Formula & Symmetry & Method & Remark & Highest zone-center phonon [cm-1] \\
\hline
monoclinic BaMg$_{3}$HfN$_{4}$ & Cm, monoclinic & ML-r2SCAN meta-GGA & without LO-TO splitting & 731 \\
LiSO3I & C2/m & ML-r²SCANh & without LO-TO splitting & 1280 \\